Neural-network predictions for materials that may not exist (not simulated directly):

| Compound | Symmetry | System | Method | Remark | Result |
|---|---|---|---|---|---|
| Y3NpSn3 | Amm2, No. 38 | - | ML-r²SCAN | - | density of states at the Fermi energy 0.504 per eV per atom |
| Rb3ThF7 | Cm, No. 8 | - | ML-r²SCAN | - | bandgap calculated with spin–orbit coupling (SOC) 6.50 eV |
| Pt(100)/Y2BiO2(103) interface | - | - | ML-r²SCAN+rVV10 | - | contact potential difference 2.07 eV |
| Sr4MgAu3 | Pmm2, No. 25 | - | ML-r²SCAN | - | 66 component of the elastic stiffness tensor in Voigt notation 18.8 GPa |
| SrNi2SeO6 | R3, No. 146 | - | ML-r²SCAN+U | - | B/G ratio 2.20 |
| Pm-3m BaSnO3(110) on Fm-3m Li2O(111) | - | - | ML-r²SCAN+rVV10 | - | interface dipole Δ 0.86 eV |
| Sr3Te2Se | P4mm, No. 99 | at a temperature of 300 K | ML-r²SCAN+rVV10 | - | lattice thermal conductivity 5.5 W/(m K) |
| film of Nb2O5(100) on cubic C(100), coincidence cell 3 | - | - | ML-r²SCAN+rVV10 with HSE06 band edges | - | conduction band offset ΔE_c (positive if lower in C) -3.46 eV |
| Bi14Te13Se8 | R-3, No. 148 | - | ML-r²SCAN+rVV10 | - | estimated volume deformation potential of the band gap a_V 3.23 eV |
| VSn3MoHO12 | P-1, No. 2 | - | ML-r²SCAN | - | speed of sound (longitudinal) 5.86 km s⁻¹ |
| Tl2ZnBiSb | Cmc21, No. 36 | - | ML-r²SCAN+rVV10 | - | 13 component of the elastic stiffness tensor in Voigt notation 24 GPa |
| FrCdP3O9 | Pnma | N on O's site, in the growth that favours it most | ML-r²SCAN with HSE06 band edges | further charges may be stable | energy of formation for net charge +2 with the electron chemical potential at the VBM 1.73 eV |
| Ba2ZnSi2O7 | P-421m | - | ML-r²SCAN and HSE06 | - | maximum shear piezoelectric charge constant 1.93 pC/N |
| Cu2GeS3 | Cc, No. 9 | - | ML-r²SCAN | - | piezoelectric voltage constant g_33 maximized over crystal orientation 12 mV m/N |
| RaPH | R3m | - | ML-HSE | - | estimated E_g^dir (with SOC) 1.80 eV |
| Mg3N2 | Ia-3 | - | ML-r²SCAN | - | average phonon frequency ⟨ω⟩ 389 cm^-1 |